Estimates from a network trained on simulations for real and hypothetical materials.

With ML-r2SCAN, we obtain for CsCa(NO2)3 (R3) a hole effective mass of 5.8 m_e. With ML-r²SCAN, averaged at 300 K, over all directions, we obtain for GaMg$_2$NaS$_4$ (Pmn2$_1$, orthorhombic) an average effective mass of holes of 2.18 m_e.